{"formula": "a-GaGeTe (atomic ratio Ga:Ge:Te = 4:37:59)", "xc": "ML-r2SCAN+D3", "remark": "a learned potential made the glass", "E_form [eV atom⁻¹]": 0.0}
{"formula": "trigonal CdPdTeO6", "sg": "P-31c", "case": "(30-31)-oriented surface, from the bulk band edges", "xc": "ML-hybrid DFT (HSE06)", "E_vac − E_VBM [eV]": 8.6}
{"formula": "monoclinic palladium ruthenium telluride (PdRuTe4)", "sg": "P2_1/c", "xc": "ML-r2SCAN+rVV10", "plasma frequency [eV]": 2.6}
{"formula": "orthorhombic MgHg2Se2Te", "sg": "Cmc2_1", "xc": "ML-r2SCAN+rVV10", "G-modulus [GPa]": 13}
{"formula": "amorphous Zr46Sr33La21 oxide", "xc": "ML-r2SCAN with HSE06's shift", "remark": "a learned potential made the glass; this method failed a lab check", "predicted Tauc gap [eV]": 5.2}
{"formula": "orthorhombic lanthanum aluminum gallium selenide (La2Al3Ga5Se15)", "sg": "Fmm2", "xc": "ML-r2SCAN+rVV10", "m_e* [mₑ]": 0.7}
{"formula": "hexagonal Y2InSiN2", "sg": "P6_3/mmc", "xc": "ML-DFT (PBEsol)", "bulk elastic modulus [GPa]": 114}
{"formula": "tetragonal mercury nickel ruthenium oxide (Hg3NiRuO7)", "sg": "I4mm", "xc": "ML-r2SCAN+U", "G-modulus [GPa]": 29}
{"formula": "HgCd2S2O", "sg": "Cmc21", "case": "(010) surface, from the bulk band edges", "xc": "ML-r2SCAN+rVV10", "E_vac − E_VBM [eV]": 6.2}
{"formula": "a-SiSbSeS (atomic ratio Si:Sb:Se:S = 13:20:44:23)", "xc": "an ML model of a learned potential", "volumetric mass density [g/cm^3]": 3.9}
{"formula": "bilayer CeCoCl5", "xc": "ML-r2SCAN+rVV10", "remark": "this method failed a lab check", "ideal work of separation [J m-2]": 0.25}
{"formula": "AuIn2(111)–1L-PdS2 interface", "xc": "ML-r2SCAN+rVV10 with HSE06 band edges", "remark": "this method failed a lab check", "Schottky barrier height for electrons [eV]": 0.5}
{"formula": "orthorhombic Ca2SbAs2", "sg": "Imm2", "xc": "ML-hybrid DFT (HSE06)", "predicted energy gap [eV]": 0.0}
{"formula": "YSe(100)/NdScO3(100) contact", "xc": "ML-r2SCAN+rVV10 with HSE06 band edges", "remark": "this method failed a lab check; 4f levels left out", "Schottky barrier height for electrons [eV]": 1.5}
{"formula": "tetragonal Fe3Si6Ni2Ru", "sg": "P4/mmm", "xc": "ML-DFT (r2SCAN)", "intrinsic resistivity at 300 K [micro-ohm cm]": 12}
{"formula": "a-Si29.5Zr6.8La3.6O24.7N35.5", "xc": "ML-DFT (r2SCAN)", "remark": "a learned potential made the glass", "total dielectric constant (electronic + ionic)": 12}
{"formula": "monoclinic ZnBi2H8N2F2", "sg": "P2_1/c", "xc": "ML-hybrid DFT (HSE06)", "predicted energy gap [eV]": 2.2}
{"formula": "a-Ba42.9Y6.4O47.2N3.6", "xc": "ML-r2SCAN with HSE06's shift", "remark": "a learned potential made the glass; this method failed a lab check", "predicted Tauc gap [eV]": 2.9}
{"formula": "tetragonal Cd15Si16TiS32", "sg": "P-4", "xc": "ML-DFT (r2SCAN)", "G-modulus [GPa]": 23}
{"formula": "tetragonal Zr2Sc3Si2Sb2", "sg": "I4mm", "xc": "ML-DFT (r2SCAN)", "G-modulus [GPa]": 55}
{"formula": "monoclinic Si3C13", "sg": "P2", "xc": "ML-DFT (r2SCAN)", "α_V/3 at 300 K [×10⁻⁶ K⁻¹]": 3}
{"formula": "InAs0.1875P0.8125/Zn0.8125Cd0.1875S0.5625Se0.4375 on GaAs(110)", "xc": "ML-HSE06 with spin–orbit coupling", "remark": "this method failed a lab check", "valence band offset ΔE_v (positive if lower in Zn0.8125Cd0.1875S0.5625Se0.4375) [eV]": 1.1}
{"formula": "tetragonal potassium thallium chloride (K4TlCl5)", "sg": "I4/m", "xc": "ML-r2SCAN+rVV10", "m_h* [mₑ]": 1.2}
{"formula": "triclinic DyWO4Br", "sg": "P-1", "xc": "ML-DFT (r2SCAN)", "m_h* [mₑ]": 1.1}